Learned estimates of DFT results for known or invented materials (not simulated directly)

crystal; space group; system; theory; formation energy E_f [eV]
V2SnO5; Fddd; neutral Sn monovacancy, under tin-rich conditions; ML-r2SCAN+U; 2.91
Ag2GeTeO2; Cc; neutral Ag vacancy, Ag-rich; ML-r2SCAN+rVV10; 0.46
Na6O(AsO4)Br; P-1; neutral O monovacancy, under oxygen-rich conditions; ML-DFT (r2SCAN); 2.84
InSb4P9Se19; Cm; neutral P vacancy, P-rich; ML-r2SCAN+rVV10; 0.39
C7H16N2O; P2_12_12; neutral H monovacancy, under hydrogen-rich conditions; ML-DFT (r2SCAN); 1.57
YbFeAu3Al; P-6; neutral Fe monovacancy, under iron-rich conditions; ML-DFT (r2SCAN); 0.32
Y2Cr2C3; C2/m; neutral C monovacancy, under carbon-rich conditions; ML-DFT (r2SCAN); 1.54
LaCuOSe (lanthanum copper oxyselenide); P4/nmm; neutral Se monovacancy, under selenium-rich conditions; ML-DFT (r2SCAN); 2.84
ScThS2; P4/mmm; neutral S monovacancy, under sulfur-rich conditions; ML-DFT (r2SCAN); 4.33
Ba6Ta5O18; R-3m; neutral O monovacancy, under oxygen-rich conditions; ML-DFT (r2SCAN); 6.20
SrNa2ZnAl; I-4m2; neutral Al vacancy, Al-rich; ML-DFT (r2SCAN); 0.72
La4In2O; I41/amd; neutral O vacancy, O-rich; ML-DFT (r2SCAN); 6.54
PbCuLa2O5; C2; neutral O vacancy, O-rich; ML-r2SCAN+rVV10; 2.82
Ni2SiO4 (nickel(II) orthosilicate); P4_122; neutral O monovacancy, under oxygen-rich conditions; ML-DFT (r2SCAN); 5.15
FeTaO4 (iron(III) tantalate); C2/m; neutral Fe monovacancy, under iron-rich conditions; ML-r2SCAN+U; 8.20
Ca3Ga2Al4; C2/m; neutral Al monovacancy, under aluminum-rich conditions; ML-DFT (r2SCAN); 1.40
Na3ZnGa3Te4S3; I-4; neutral Te monovacancy, under tellurium-rich conditions; ML-r2SCAN+rVV10; 2.46
RhMn4; P3_121; neutral Mn monovacancy, under manganese-rich conditions; ML-DFT (r2SCAN); 1.39
Ba3Nd2Mg6Ru7O25; I-4; neutral O vacancy, O-rich; ML-DFT (r2SCAN); 3.62
Y3TeO6; R-3; neutral Y vacancy, Y-rich; ML-r2SCAN+U; 6.42
Ta3Zn; Pm-3n; neutral Ta monovacancy, under tantalum-rich conditions; ML-DFT (r2SCAN); 2.31
RbTlTe; Pnma; neutral Rb monovacancy, under rubidium-rich conditions; ML-r2SCAN+rVV10; 2.78
Al2GeN3; P-3m1; neutral N monovacancy, under nitrogen-rich conditions; ML-DFT (r2SCAN); 3.07
KMg2ScS4; P-3m1; neutral Sc monovacancy, under scandium-rich conditions; ML-DFT (r2SCAN); 9.41